## CrV3S6(11-1) slab in P-1
ML-r2SCAN meta-GGA results
WF: 5.34 eV

## Mg3ZnBi(101) slab in Pnma
ML-r2SCAN meta-GGA results
WF: 3.67 eV

## Zr5SiSb3 in P63/mcm, (11-20) surface
ML-r2SCAN meta-GGA results
WF: 3.90 eV

## Sc3ZnO(110) slab in Pm-3m
ML-r²SCAN+rVV10 results
WF: 2.96 eV

## Ti5WRe6(001) slab in Immm
ML-r2SCAN meta-GGA results
WF: 4.64 eV

## Ba6Ca2Sn9Sb3Rh8(01-18) slab in R-3m
ML-r2SCAN meta-GGA results
WF: 3.36 eV

## YPdP(10-14) slab in P63/mmc
ML-r2SCAN meta-GGA results
WF: 3.54 eV

## Li2Cu6Al(110) slab in P42/mnm
ML-r2SCAN meta-GGA results
WF: 3.67 eV